crystal	theory	remark	result
In0.375Al0.625N/Cd0.125Zn0.875O on Al0.1875Ga0.8125N(0001)	ML-HSE06+SOC	this method failed a lab check	conduction band lineup (Cd₀.₁₂₅Zn₀.₈₇₅O measured from In₀.₃₇₅Al₀.₆₂₅N) -0.30 eV
ZnₓMg₁₋ₓS (x = 0.875)–GaAs₁₋ₓPₓ (x = 0.8125) heterointerface on a (001) GaAs₀.₁₈₇₅P₀.₈₁₂₅ substrate	ML-HSE06+SOC	this method failed a lab check	conduction band lineup (GaAs₀.₁₈₇₅P₀.₈₁₂₅ measured from Zn₀.₈₇₅Mg₀.₁₂₅S) 0.06 eV
MgS–InₓGa₁₋ₓAs (x = 0.375) heterointerface on a (001) InP substrate	ML-HSE06+SOC	this method failed a lab check	conduction band lineup (In₀.₃₇₅Ga₀.₆₂₅As measured from MgS) -1.16 eV
Al₀.₃₁₂₅Ga₀.₆₈₇₅As₀.₂₅Sb₀.₇₅–Al₀.₅₆₂₅Ga₀.₄₃₇₅As₀.₁₂₅Sb₀.₈₇₅ heterointerface on a (110) InAs substrate	ML-HSE06+SOC	this method failed a lab check	conduction band lineup (Al₀.₅₆₂₅Ga₀.₄₃₇₅As₀.₁₂₅Sb₀.₈₇₅ measured from Al₀.₃₁₂₅Ga₀.₆₈₇₅As₀.₂₅Sb₀.₇₅) 0.42 eV
Si₀.₂₅Ge₀.₆₅₆₂₅Sn₀.₀₉₃₇₅–Si₁₋ₓGeₓ (x = 0.875) heterointerface on a (001) GaAs substrate	ML-HSE06+SOC	this method failed a lab check	conduction band lineup (Si₀.₁₂₅Ge₀.₈₇₅ measured from Si₀.₂₅Ge₀.₆₅₆₂₅Sn₀.₀₉₃₇₅) 0.00 eV
InₓGa₁₋ₓAs (x = 0.5625)–Al₀.₈₇₅Ga₀.₁₂₅As₀.₄₃₇₅Sb₀.₅₆₂₅ heterointerface on a (001) InP substrate	ML-HSE06+SOC	this method failed a lab check	conduction band lineup (Al₀.₈₇₅Ga₀.₁₂₅As₀.₄₃₇₅Sb₀.₅₆₂₅ measured from In₀.₅₆₂₅Ga₀.₄₃₇₅As) 0.97 eV
ZnTe/Hg0.125Zn0.875S on GaAs(001)	ML-HSE06+SOC	this method failed a lab check	conduction band lineup (Hg₀.₁₂₅Zn₀.₈₇₅S measured from ZnTe) -0.72 eV
In₀.₁₂₅Ga₀.₈₇₅As₀.₀₆₂₅P₀.₉₃₇₅–InₓGa₁₋ₓP (x = 0.5) heterointerface on a (110) GaAs substrate	ML-HSE06+SOC	this method failed a lab check	conduction band lineup (In₀.₅Ga₀.₅P measured from In₀.₁₂₅Ga₀.₈₇₅As₀.₀₆₂₅P₀.₉₃₇₅) -0.02 eV
In₀.₇₅Ga₀.₂₅As₀.₉₃₇₅Sb₀.₀₆₂₅–GaAs₁₋ₓSbₓ (x = 0.1875) heterointerface on a (001) In₀.₆₈₇₅Al₀.₃₁₂₅P substrate	ML-HSE06+SOC	this method failed a lab check	conduction band lineup (GaAs₀.₈₁₂₅Sb₀.₁₈₇₅ measured from In₀.₇₅Ga₀.₂₅As₀.₉₃₇₅Sb₀.₀₆₂₅) 0.45 eV
In0.125Ga0.875As0.8125P0.1875/AlAs0.6875P0.3125 on GaAs(001)	ML-HSE06+SOC	this method failed a lab check	conduction band lineup (AlAs₀.₆₈₇₅P₀.₃₁₂₅ measured from In₀.₁₂₅Ga₀.₈₇₅As₀.₈₁₂₅P₀.₁₈₇₅) -0.01 eV
In0.125Ga0.875As0.5625P0.4375/MgS0.75Te0.25 on AlAs(001)	ML-HSE06+SOC	this method failed a lab check	conduction band lineup (MgS₀.₇₅Te₀.₂₅ measured from In₀.₁₂₅Ga₀.₈₇₅As₀.₅₆₂₅P₀.₄₃₇₅) 0.44 eV
Al0.75Ga0.25As0.375Sb0.625/In0.4375Al0.1875Ga0.375As on InP(110)	ML-HSE06+SOC	this method failed a lab check	conduction band lineup (In₀.₄₃₇₅Al₀.₁₈₇₅Ga₀.₃₇₅As measured from Al₀.₇₅Ga₀.₂₅As₀.₃₇₅Sb₀.₆₂₅) -0.72 eV
GaSb–In₀.₂₅Al₀.₃₇₅Ga₀.₃₇₅As₀.₂₅Sb₀.₇₅ heterointerface on a (001) In₀.₈₇₅Al₀.₁₂₅As substrate	ML-HSE06+SOC	this method failed a lab check	conduction band lineup (In₀.₂₅Al₀.₃₇₅Ga₀.₃₇₅As₀.₂₅Sb₀.₇₅ measured from GaSb) -0.01 eV
AlAs/In0.0625Al0.3125Ga0.625P on GaAs(001)	ML-HSE06+SOC	this method failed a lab check	conduction band lineup (In₀.₀₆₂₅Al₀.₃₁₂₅Ga₀.₆₂₅P measured from AlAs) -0.10 eV
Hg₀.₃₇₅Zn₀.₆₂₅S₀.₉₃₇₅Se₀.₀₆₂₅–Al₀.₈₁₂₅Ga₀.₁₈₇₅As₀.₈₁₂₅P₀.₁₈₇₅ heterointerface on a (001) GaAs substrate	ML-HSE06+SOC	this method failed a lab check	conduction band lineup (Al₀.₈₁₂₅Ga₀.₁₈₇₅As₀.₈₁₂₅P₀.₁₈₇₅ measured from Hg₀.₃₇₅Zn₀.₆₂₅S₀.₉₃₇₅Se₀.₀₆₂₅) 0.80 eV
Ge–Al₀.₃₇₅Ga₀.₆₂₅P₀.₆₈₇₅Sb₀.₃₁₂₅ heterointerface on a (001) Si substrate	ML-HSE06+SOC	this method failed a lab check	conduction band lineup (Al₀.₃₇₅Ga₀.₆₂₅P₀.₆₈₇₅Sb₀.₃₁₂₅ measured from Ge) -0.09 eV